# Properties predicted by machine learning

With ML-r²SCAN+rVV10, we obtain for tetragonal zinc gallium telluride [I-4, #82] an average electron effective mass of 0.35 m₀.
With ML-r²SCAN, we obtain for orthorhombic BaInF5 [Immm, #71] an average electron effective mass of 0.60 m₀.
With ML-r²SCAN+rVV10, we obtain for CdC16N6O8F16 [C2/c] an average electron effective mass of 10.2 m₀.
Calculations on monoclinic Ca3TiMo2O9 [C2, #5] with ML-r²SCAN+U yield an average electron effective mass of 2.8 m₀.
Calculations on trigonal YCuSbH [P3m1, #156] with ML-r²SCAN yield an average electron effective mass of 0.37 m₀.
With ML-r²SCAN+rVV10, we obtain for orthorhombic Ba2(PO4)I [Pbcm, #57] an average electron effective mass of 0.57 m₀.
Calculations on Pm3HfCr3Cu4O13 [P-1] with ML-r²SCAN yield an average electron effective mass of 1.94 m₀.
Calculations on rhombohedral Ba2HfGeO6 [R-3m, #166] with ML-r²SCAN, without spin-orbit coupling, over all directions yield an average electron effective mass of 0.67 m₀.
Calculations on cubic Lu8MgZn3O16 [Fd-3m, #227] with ML-r²SCAN yield an average electron effective mass of 0.40 m₀.
Calculations on monoclinic Cu2P5NH4SCl [Pc, #7] with ML-r²SCAN yield an average electron effective mass of 2.11 m₀.
With ML-r²SCAN, we obtain for NaNH2SO3 [Pnma] an average electron effective mass of 0.55 m₀.
Calculations on RbLiH2 [Cc] with ML-r²SCAN yield an average electron effective mass of 0.79 m₀.
With ML-r²SCAN, we obtain for trigonal CsLaMo2O8 [P-3m1, #164] an average electron effective mass of 1.91 m₀.
Calculations on orthorhombic Rb2PdWS4 [Fddd, #70] with ML-r²SCAN+rVV10, without spin-orbit coupling, over all directions yield an average electron effective mass of 2.51 m₀.
Calculations on monoclinic magnesium pyrophosphate [C2/m, #12] with ML-r²SCAN yield an average electron effective mass of 0.48 m₀.
Calculations on Sr3CaSn2S4O4 [P-1] with ML-r²SCAN+rVV10 yield an average electron effective mass of 0.43 m₀.
With ML-r²SCAN+rVV10, we obtain for rhombohedral TiRuSi2Se6 [R3, #146] an average electron effective mass of 3.5 m₀.
With ML-r²SCAN, we obtain for K3EuSb2O6 [P-3m1] an average electron effective mass of 7.6 m₀.
With ML-r²SCAN+U, we obtain for tetragonal BaNd2MnO5 [I4/mcm, #140] an average electron effective mass of 1.00 m₀.
With ML-r²SCAN, we obtain for FeAlGeSe4 [I-4] an average electron effective mass of 3.6 m₀.
Calculations on orthorhombic KCuPuS3 [Cmcm, #63] with ML-r²SCAN yield an average electron effective mass of 7.8 m₀.
With ML-r²SCAN+U, we obtain for monoclinic La3MnNiS2O13 [P2_1, #4] an average electron effective mass of 19.2 m₀.
Calculations on trigonal Mg2Mn2AsPO10 [P-3m1, #164] with ML-r²SCAN+U yield an average electron effective mass of 3.0 m₀.
With ML-HSE06 with spin-orbit coupling where it matters, over all directions, we obtain for Sm12MoWO24 [R-3] an average electron effective mass of 9.7 m₀.